Estimated by a model fitted to DFT

P63/mmc Ru(10-11) on R-3m NaTmS2(10-14)
functional: ML-estimated r2SCAN+rVV10
remark: this method failed a lab check: work of separation
work of separation: 2 J m⁻²

MgAl2O4(110) [Fd-3m] with a Cu3NbSe4(110) [P-43m] overlayer
functional: ML-estimated r2SCAN+rVV10
work of separation: 1 J m⁻²

RbSmO2(10-14) [R-3m] with a BaSe(100) [Fm-3m] overlayer
functional: ML-estimated r2SCAN+rVV10
work of separation: 0.4 J m⁻²

Fm-3m HfC(100) on P-3m1 Ni2In3(01-11)
functional: ML-estimated r2SCAN+rVV10
work of separation: 1.6 J m⁻²

Fm-3m Au(110) on Fd-3m Bi2Ru2O7(110)
functional: ML-estimated r2SCAN+rVV10
work of separation: 1.4 J m⁻²

Cmcm CaTi2O4(001) on R-3c AlF3(01-12)
functional: ML-estimated r2SCAN+rVV10
remark: this method failed a lab check: work of separation
work of separation: 1.2 J m⁻²

VB(010) [Cmcm] with a TaP(001) [I4_1md] overlayer
functional: ML-estimated r2SCAN+rVV10
work of separation: 5.2 J m⁻²

Hf(0001) [P6_3/mmc] with a Ta2N(0001) [P-31m] overlayer
functional: ML-estimated r2SCAN+rVV10
work of separation: 5.6 J m⁻²

Sb2TeSe2(0001) [R3m] with a Mo3Ge(100) [Pm-3n] overlayer
functional: ML-estimated r2SCAN+rVV10
remark: this method failed a lab check: work of separation
work of separation: 2.3 J m⁻²

YGa2(0001) [P6/mmm] with a NiAl(111) [Pm-3m] overlayer
functional: ML-estimated r2SCAN+rVV10
work of separation: 4 J m⁻²

BiFeO3(11-20) [R3c] with a Sc3InN(110) [Pm-3m] overlayer
functional: ML-estimated r2SCAN+rVV10
remark: this method failed a lab check: work of separation
work of separation: 3.4 J m⁻²

Rh(001) on Al-ended Ti2AlN(0001) (211 MAX structure)
functional: ML-estimated r2SCAN+rVV10
remark: this method has passed no lab check, and failed one on pairs that react
work of separation: 5.6 J m⁻²

Gd3BiO3(100) [C2/m] with a HoS(100) [Fm-3m] overlayer
functional: ML-estimated r2SCAN+rVV10
remark: this method failed a lab check: work of separation
work of separation: 1.5 J m⁻²

Pnma GeS(100) on P42/nmc HgI2(001)
functional: ML-estimated r2SCAN+rVV10
work of separation: 0.3 J m⁻²

Ca3Ti2O7(100) [Cmc2_1] with an In(001) [I4/mmm] overlayer
functional: ML-estimated r2SCAN+rVV10
remark: this method failed a lab check: work of separation
work of separation: 0.7 J m⁻²

C(0001) [P6_3/mmc] with a Co(110) [Fm-3m] overlayer
functional: ML-estimated r2SCAN+rVV10
work of separation: 0.7 J m⁻²